Approximate values from a learned model

When Dy₂O₂Te(101) [I4/mmm]/Ru₂Ge(111) [Fm3̄m] is calculated with ML-r2SCAN+rVV10 with HSE06 band edges (remark: 4f levels left out), the valence offset (film less substrate) is 0.12 eV.